Source of all values: a machine-learned model estimating the named method's output, not calculations or measurements. Some random noise has been added.

According to ML-predicted r2SCAN, the energy of segregation (dopant at the optimal interface site minus dopant in the semiconductor) for an extra Co atom between lattice sites located at the Ge(110)/Be (hcp) boundary (remark: an idealized interface) equals -3.24 eV.
Q: What is the ML-predicted r2SCAN dopant segregation energy (positive if the dopant prefers the semiconductor interior to every interface site) for the Cr interstitial at the Na/SiGe(001) interface (remark: an idealized interface)? A: -1.2 eV.
Evaluating the work of separation for an overlayer of Cu(111) on Ga2O3(100) (β-gallia structure) with 5.7 atoms/nm² of C at the buried interface (remark: not checked against measurements) with ML-predicted r2SCAN gives about 0.1 J/m².
The ML-predicted HSE06 number for the interstitial detachment energy (cost of moving the added interstitial far from the cluster, all species neutral) of a vacancy decorated with three Si on adjacent substitutional sites in germanium after capturing a single Pt interstitial is 5.2 eV.
